According to ML-r2SCAN meta-GGA, Ni2NbNpB8 (R-3m) has an interband part of Im ε(ω) at a photon energy of 1.25 eV of 29.4.
According to ML-r2SCAN meta-GGA, Pt2Ba3P3 (Cmcm) has an interband part of Im ε(ω) at a photon energy of 1.25 eV of 8.6.
At the ML-r²SCAN+rVV10 level, Ga4Au2Ba (P42/mnm) shows an interband part of Im ε(ω) at a photon energy of 1.25 eV of 45.4.
According to ML-r2SCAN meta-GGA, Co6GaMn10Ti7 (Pbcm) has an interband part of Im ε(ω) at a photon energy of 1.25 eV of 34.4.